Within ML-HSE, orthorhombic BaSn2O5 (Pna2_1) (remark: without LO-TO splitting) is found to have a top zone-centre optical mode of 760 1/cm.
Within ML-r2SCAN+U, orthorhombic Ni3O(OH)4 (Pnma) (remark: without LO-TO splitting) is found to have a top zone-centre optical mode of 3775 1/cm.
Within ML-r²SCAN, TaTe2Pb3Se6 (R-3m) (remark: without LO-TO splitting) is found to have a top zone-centre optical mode of 212 1/cm.
Within ML-r²SCAN, hexagonal BaTi7Sn2N4O2 (P6_3mc) (remark: without LO-TO splitting) is found to have a top zone-centre optical mode of 643 1/cm.
tetragonal SrCaTe4 (P4/nbm) was studied in ML-r2SCAN+rVV10 (remark: without LO-TO splitting), where its top zone-centre optical mode equals 205 1/cm.
rhombohedral Fe6MoO12 (R-3) was studied in ML-r2SCANh (remark: without LO-TO splitting), where its top zone-centre optical mode equals 807 1/cm.
Within ML-r²SCAN, CsAlF4 (Pnma) (remark: without LO-TO splitting) is found to have a top zone-centre optical mode of 739 1/cm.
orthorhombic K3Sc(PO4)2 (P222) was studied in ML-r²SCAN (remark: without LO-TO splitting), where its top zone-centre optical mode equals 1138 1/cm.